Machine-learning estimates, not calculations

compound  theory  remark  work of separation [J/m²]
N-terminated TaN(10−12) (tungsten carbide type) with an AgMg(110) overlayer  surrogate r²SCAN+rVV10  this method has passed no lab check, and failed one on pairs that react  2.1
P6/mmm YSi2(10-11) on Pm-3m PrMg(110)  surrogate r²SCAN+rVV10  -  2